compound, symmetry, method, E_form [eV/atom]
CuSbSe, No. 62, ML-r2SCANh, -0.20